Learned estimates of DFT results for known or invented materials

Interstitial H in CaTi2O5 (Pbam) was studied in ML-HSE06 (remark: further charges may be stable), where its ε(-1/0) − Ev equals 4.09 eV.

Within ML-r2SCAN with HSE06 band edges, a Li dopant on a Zn site in ZnP2O6 (zinc metaphosphate) (#15) (remark: further charges may be stable) is found to have an ε(-1/0) − Ev of 1.72 eV.